Learned estimates of DFT results for real and hypothetical materials:

ML-r2SCAN+U+rVV10 run on Rb2KCrF6 (rubidium potassium chromium fluoride) (space group #87) finished: band gap pressure coefficient = 32 meV/GPa
ML-r2SCAN+U run on BaRbO3 (barium rubidium oxide) (space group #63) finished: band gap pressure coefficient = 5 meV/GPa
ML-r²SCAN run on Ba2InF7 (barium indium fluoride) (space group #14) finished: band gap pressure coefficient = 53 meV/GPa
ML-r²SCAN run on cubic perovskite RbSrF3 finished: band gap pressure coefficient = 71 meV/GPa
ML-r2SCAN+U+rVV10 run on PbF3 (space group C2/m) finished: band gap pressure coefficient = -20 meV/GPa
ML-r²SCAN run on CsKMgAs2O7 (space group Pmc21) finished: band gap pressure coefficient = 60 meV/GPa
ML-r²SCAN run on CaZn2(PO4)2 (space group P-1) finished: band gap pressure coefficient = 42 meV/GPa
ML-r²SCAN run on Ba3PON3 (space group #198) finished: band gap pressure coefficient = 18 meV/GPa
ML-r²SCAN run on SrAg2SnSe2S2 (space group #5) finished: band gap pressure coefficient = -42 meV/GPa
ML-r2SCAN+rVV10 run on Ag3Bi7Se9S3 (space group R3m) finished: band gap pressure coefficient = -27 meV/GPa
ML-r2SCAN+U run on Fr2Cs4VFe2F15 (space group #2) finished: band gap pressure coefficient = -11 meV/GPa